Output of a DFT surrogate for possibly hypothetical materials

[ML-r2SCAN and r2SCAN+rVV10] Y2Se2S (Ibam): electronic permittivity = 7.26
[ML-r2SCAN meta-GGA] Ba2InGe2Pd4Au (P-1), (100) surface: surface energy = 0.77 J/m²
[ML-HSE06 hybrid DFT] KNaMgO2 (C2/c): predicted band gap = 4.19 eV
[ML-r2SCAN+rVV10] TiSnTe3S (Aem2): formation energy = -0.60 eV per atom
[ML-r2SCAN+U] ZrPt2O6 (Pc): bulk modulus = 216 GPa
[ML-r2SCAN with HSE06 band edges] CaAl2–Si(110) interface (remark: this method failed a lab check): electron barrier = 0.48 eV
[ML-r2SCAN meta-GGA] HfZnSi (Pnma), (001) slab: work function = 4.40 eV
[ML-r2SCAN+rVV10] Ni(111) on BaSO4(001) (baryte structure) (remark: this method failed a lab check): work of separation = 0.56 J/m²
[ML-r2SCAN meta-GGA] ZnMn3In8O16 (P-4m2), (110) surface: ionization energy = 4.78 eV
[ML-r2SCAN with HSE06 band edges] HfGe2–4H-SiC(000-1) interface (remark: this method failed a lab check): electron barrier = 1.50 eV
[ML-r2SCAN meta-GGA] TiTaFeRu (P4mm): phonon-limited resistivity at 300 K = 18.4 μΩ cm
[ML-r2SCAN with HSE06's shift] glassy Hf0.7Sc0.3O1.11N0.5 (remark: a learned potential made the glass; this method failed a lab check): predicted Tauc gap = 3.61 eV
[ML-r2SCAN+rVV10] RhTe2 contact to 1L MoS2: unrelaxed work of separation = 0.31 J/m²
[ML-G0W0 with spin-orbit coupling] Y2Re3SnHSe8 (C2): predicted band gap = 1.60 eV
[ML-r2SCAN meta-GGA] Mg2HfB6 (R-3m): phonon-limited resistivity at 300 K = 10.6 μΩ cm
[ML-r2SCAN meta-GGA] SiIr on amorphous Al2O3 (remark: a learned potential made the glass; this method failed a lab check): effective work function = 4.36 eV
[ML-r2SCANh] yttrium orthoarsenate (Cmcm) (remark: without LO-TO splitting): highest zone-center phonon = 939 cm⁻¹
[ML-r2SCAN meta-GGA] CoB2Si2 (Cc): bulk modulus = 188 GPa
[ML-r2SCAN meta-GGA] Ba4SrUIn2O11 (Cmmm): electron effective mass = 33 electron masses
[ML-HSE06+SOC] CdSe–AlSb heterointerface, strained to GaSb (001) (remark: this method failed a lab check): hole barrier from the first layer into the second = -1.17 eV
[ML-r2SCAN+rVV10] glassy Si0.97Hf0.03O0.55N0.97 (remark: a learned potential made the glass): Young's modulus = 194 GPa
[ML-r2SCAN meta-GGA] ScCo3 (P6_3/mmc): formation energy = -0.14 eV per atom
[ML-r2SCAN+rVV10] Ca2Bi2O5 (P-1), V_O×, O-rich limit: formation energy = 3.56 eV
[ML-r2SCAN+rVV10 with HSE06 band edges] Fe(110) contact to 1L Bi2Se3 (remark: this method failed a lab check): electron barrier = -0.59 eV
[ML-r2SCAN meta-GGA] Nb2CoGa3 (P-3m1): bulk modulus = 166 GPa
[an ML model of a dielectric-dependent hybrid+SOC] β-AlGaO3–β-Al0.25In0.25Ga1.5O3 heterointerface, strained to β-Al1.25Ga0.75O3 (−201) (remark: this method failed a lab check): hole barrier from the first layer into the second = -0.39 eV
[ML-HSE06 hybrid DFT] magnesium orthogermanate (C2/m), (001) slab, from the bulk band edges: ionization energy = 7.91 eV
[ML-r2SCAN+rVV10 with HSE06 band edges] NiAl(110)/corundum-type In2O3(0001): electron barrier = -0.61 eV
[ML-r2SCAN+rVV10] AgBe2InTe4 (I-42m), at 300 K: isotopically pure lattice thermal conductivity = 5.4 W/(m K)
[ML-HSE06 hybrid DFT] Sr4Sc2Si2O11 (C2), V_O (remark: further charges may be stable): transition level above valence band (+1/0) = 4.55 eV
[ML-r2SCAN meta-GGA] melt-quenched amorphous Co53Al20Ga14Zr13 (remark: a learned potential made the glass; the modulus is about 15% above a fully relaxed glass's): Young's modulus = 134 GPa
[ML-r2SCAN meta-GGA] Ti6GePd7Se26 (P-3): predicted band gap = 0.00 eV